Compound, Symmetry, Theory, C_abs/V of a small sphere in water (700–1350 nm) [μm²/μm³]
Dy₄Bi₂AsSe, P2/m, ML-r2SCAN+rVV10, 6.68
CaAu₅Ge₂, Immm, ML-DFT-r2SCAN, 5.46
Ca₃B₁₂Pd₁₆Pb₃, Fmmm, ML-DFT-r2SCAN, 5.74
La2Zr6Cu3Ge3Rh4, I4/mmm, ML-DFT-r2SCAN, 5.17
Sc₂MgTiC, P4/mmm, ML-DFT-r2SCAN, 6.07
Sm₂YTmO, P4/mmm, ML-r2SCAN+rVV10, 5.78
Co₃C₂Ge, P6₃/mmc, ML-DFT-r2SCAN, 4.54
La₃Zn₇In₂, R3̄m, ML-DFT-r2SCAN, 4.00
Mo4SbGeC2, P-6m2, ML-DFT-r2SCAN, 4.09
DyHo₇Sn₈Bi₄, P4/mbm, ML-DFT-r2SCAN, 5.21
Sr₃Mg₂Al₄, C2/m, ML-DFT-r2SCAN, 5.37
Au₉Zn₄, I4/m, ML-DFT-r2SCAN, 1.41